Formula  Functional  Remark  DC dielectric constant
amorphous Ti16Ge30Se54  ML-r2SCAN  a learned potential made the glass  15.5